Estimates, from a fitted model

# ML-estimated volume per atom [Å³/atom]; ML-estimated highest phonon frequency ω_max [cm^-1]
LiGa1.25Cd0.75Ir: 14.88, 380
InSi7: 20.3, 500
Ga2H6O18P6Sr3: 12.32, 1900
H7C6Te0.7Se0.3ICl2O3: 14.52, 3200
Cs2Ni3O14P4: 14.28, 1200
Cu4ErFePbS6: 18.90, 350
Ce4P3: 25.4, 270
AlDy4S9Sb (Aea2, #41): 21.7, 440
Ba2Pt(OH)8: 10.62, 2900
Ba2Mg2Bi2O: 28.2, 330
PbPt7Si14Yb2: 16.76, 430
Cu3Mn4O12Zn: 9.53, 660
Li2LaIr2O7 (I4/mmm): 11.24, 730
H5NO10P3Tb: 11.05, 2500
C5H17MnN6Na3O7: 10.43, 3000
Ge2Na2O6Sr (P21, #4): 14.53, 850
Cs2HgSb4Se8: 31.6, 230
ZrInTe2: 28.4, 200
F5H6N5O2SeTe: 11.68, 2800
Br3Pd: 27.7, 240
CGeIr3 (I4/mcm, #140): 12.98, 640
TmNi0.05Fe0.95PO: 14.31, 580
PrSn11: 27.2, 150
Cl4H9Hg2NO2Si5: 17.25, 2500
Ca4NaO9Sc3: 12.75, 670
Y0.1Sc0.9N (Fm-3m): 11.62, 560
Ce0.25Nd0.75AlCu: 20.2, 290
GaK3Na6Sb4: 31.7, 230
LiNdO2: 12.90, 550
OSb2Se2: 23.5, 490
Ba3CeBi2Pt2O12: 15.48, 680
Ba2F10H2In2O: 13.62, 1500